NaLi2B3Br5Cl10 in Cm | ML-r2SCAN+U and HSE06 | electronic contribution to the dielectric constant: 2.98
LiTeF5 in Cc | ML-HSE06 | electronic contribution to the dielectric constant: 2.21
Cu4SnHg3W3O16 in Pcca | ML-r²SCAN | electronic contribution to the dielectric constant from r2SCAN: 5.81
Ba4O19Ta6 in #4 | ML-r²SCAN | electronic contribution to the dielectric constant from r2SCAN: 4.42
F5K2Na3Nb2O8Sr3 in #5 | ML-r²SCAN | electronic contribution to the dielectric constant from r2SCAN: 2.77
In5RbSe8 in #12 | ML-HSE06 | electronic contribution to the dielectric constant: 7.41
CaCeHfN5P in #69 | ML-HSE06 | electronic contribution to the dielectric constant: 7.91
KLiS3Sn2 in #194 | ML-r2SCANh | electronic contribution to the dielectric constant: 6.35
As4MgS9Te3Zn3 in #12 | ML-r²SCAN | electronic contribution to the dielectric constant from r2SCAN: 7.87
Cd2S5Zn3 in #160 | ML-r²SCAN | electronic contribution to the dielectric constant: 5.48
UO2(OH)2 in Pbca | ML-r²SCAN | electronic contribution to the dielectric constant: 3.49
Sr2Ca4Ta6Te7Se14 in P-1 | ML-HSE06 | electronic contribution to the dielectric constant: 7.71
CsN4Na3O12 in #155 | ML-r²SCAN | electronic contribution to the dielectric constant: 2.20
Cr3O30Tb5W5Y2 in #6 | ML-HSE06 | electronic contribution to the dielectric constant: 4.66
Na3Ta(O2)4 in I-42m | ML-HSE06 | electronic contribution to the dielectric constant: 2.62
F6GaLiRb2 in #166 | ML-r²SCAN | electronic contribution to the dielectric constant from r2SCAN: 2.12
CuO5TiZr in #19 | ML-HSE06 | electronic contribution to the dielectric constant: 4.73
La2Mg4Si2Ge3O17 in Pmma | ML-HSE06 | electronic contribution to the dielectric constant: 3.19
Y2TmRuO6 in C2/c | ML-HSE06 | electronic contribution to the dielectric constant: 4.48
Li2O22Te3V6 in #148 | ML-r²SCAN | electronic contribution to the dielectric constant: 5.02
Tl2CdCl2F2 in I4/mmm | ML-HSE06 | electronic contribution to the dielectric constant: 3.66
AsBa2MgN in #11 | ML-r2SCAN and r2SCAN+rVV10 | electronic contribution to the dielectric constant: 7.70
C9H9Cl2NO in #2 | ML-r²SCAN | electronic contribution to the dielectric constant from r2SCAN: 2.87
BrClO2TmY in #156 | ML-r²SCAN | electronic contribution to the dielectric constant from r2SCAN: 3.66
MnO6TaTi in #102 | ML-HSE06 | electronic contribution to the dielectric constant: 5.51
CeO16ThTi6 in #8 | ML-r²SCAN | electronic contribution to the dielectric constant: 5.78
In2Mg2S5 in #5 | ML-r²SCAN | electronic contribution to the dielectric constant from r2SCAN: 4.79
CsO8Te3Y in #14 | ML-r²SCAN | electronic contribution to the dielectric constant from r2SCAN: 3.63
AsGa3Ge2O14Sr3 in #150 | ML-r²SCAN | electronic contribution to the dielectric constant: 3.32
O14Pb3SnSr6Ti in #6 | ML-r²SCAN | electronic contribution to the dielectric constant from r2SCAN: 4.70
AuBa2N in #166 | ML-r2SCAN and r2SCAN+rVV10 | electronic contribution to the dielectric constant: 10.2
AgGeP3Si in #9 | ML-r²SCAN | electronic contribution to the dielectric constant from r2SCAN: 14.2